A fitted model's guesses for real and hypothetical materials:

Task: estimate the ML-r2SCAN result for the (0001) surface of CaInHf2N4 (space group R-3m).
Answer: electron work function 3.90 eV

Task: estimate the ML-r2SCAN result for F1 O4 Sr2 V1 (space group Pna21, #33).
Answer: shear modulus 30.8 GPa